Surrogate-model predictions

| Formula | Symmetry | Case | Theory | Result |
|---|---|---|---|---|
| zinc-blende AlAs | F-43m | Ga on Al's site next to Zn on Al's site | ML-predicted HSE | binding energy (neutral pair from neutral constituents, positive = bound) -0.01 eV |
| monoclinic ZrO2 | P21/c, No. 14 | Fe_Zr–K_i complex | surrogate HSE | binding energy ((Fe_Zr–K_i)⁺ from Fe_Zr⁰ + K_i⁺, positive = bound) 0.45 eV |
| polar orthorhombic HfO2 | Pca21, No. 29 | Si_O–O_i complex | ML-predicted HSE | binding energy ((Si_O–O_i)⁴⁺ from Si_O⁶⁺ + O_i²⁻, positive = bound) 4.6 eV |
| bixbyite In2O3 | - | Ca_In–V_In complex | ML-estimated HSE | binding energy ((Ca_In–V_In)⁴⁻ from Ca_In⁻ + V_In³⁻, positive = bound) -0.97 eV |
| 4H-SiC | P63mc | K on C's site next to vanadium (V, which isn't a vacancy) on Si's site | estimated HSE | binding energy ((K_C–vanadium_Si)²⁺ from K_C⁺ + vanadium_Si⁺, positive = bound) 1.68 eV |
| alpha-quartz SiO2 | P3221 | Ge on Si's site next to I on O's site | ML-HSE | binding energy (neutral pair from neutral constituents, positive = bound) 1.37 eV |
| AlN | - | Fe_Al–Li_Al complex | estimated HSE | binding energy ((Fe_Al–Li_Al)³⁻ from Fe_Al⁻ + Li_Al²⁻, positive = bound) -1.01 eV |
| 2H-MoS2 | P63/mmc, No. 194 | Be_Mo–Ga_S complex | ML-estimated HSE | binding energy ((Be_Mo–Ga_S)⁰ from Be_Mo⁻ + Ga_S⁺, positive = bound) 2.01 eV |
| rhombohedral LaAlO3 | R-3c, No. 167 | Fe_La–I_O complex | surrogate HSE | binding energy ((Fe_La–I_O)²⁻ from Fe_La³⁻ + I_O⁺, positive = bound) 1.61 eV |
| GaAs | - | Mo_Ga–Se_As complex | ML-predicted HSE | binding energy (Fermi level in the middle of the gap, positive = bound) 0.19 eV |
| CuAu-I ordered InGaAs2 | - | Cl_As–Si_In complex, chemically ordered alloy | ML-HSE | binding energy ((Cl_As–Si_In)⁺ from Cl_As⁰ + Si_In⁺, positive = bound) 0.23 eV |
| alpha-quartz GeO2 | P3121, No. 152 | Ga_Ge–Li_i complex | surrogate HSE | binding energy ((Ga_Ge–Li_i)⁰ from Ga_Ge⁻ + Li_i⁺, positive = bound) 1.06 eV |
| wurtzite GaN | P63mc | Nb on Ga's site next to P on N's site | ML-predicted HSE | binding energy (neutral pair from neutral constituents, positive = bound) 0.34 eV |
| GaSb | - | S_Sb–V_Sb complex | ML-HSE | binding energy ((S_Sb–V_Sb)²⁺ from S_Sb⁺ + V_Sb⁺, positive = bound) 0.11 eV |
| zinc blende SiGe | F-43m, No. 216 | Ge_Si–S_Si complex, chemically ordered alloy | ML-predicted HSE | binding energy ((Ge_Si–S_Si)⁰ from Ge_Si⁰ + S_Si⁰, positive = bound) 0.13 eV |
| HfSiO4 | I41/amd | Al on Hf's site next to Y on Hf's site | ML-estimated HSE | binding energy (neutral pair from neutral constituents, positive = bound) 0.87 eV |